Compound	Symmetry	Functional	Polaron binding energy for electrons [meV]
Sr2YGaS5	Pmn21	ML-r²SCAN	57